Formula	Space group	Method	Remark	Estimated energy gap [eV]
TaIn17C18	Cm	ML-HSE06+D3	-	0.00
Mn3V4O12	P21	ML-HSE06	-	1.52
Ba6PtHf5O18	No. 166	ML-HSE06	-	4.36
Pb3ScSn2O9	No. 15	ML-HSE06	-	0.00
YPdOS	No. 129	ML-HSE06	-	0.00
CuMg2GaSe4	No. 2	ML-HSE06	-	1.94
Cs2RbTbSe3	C2/m	an ML model of an optimally tuned hybrid	4f levels left out	4.19
K2Cu(C4O2S2)2·2H2O	No. 14	ML-HSE06	-	2.26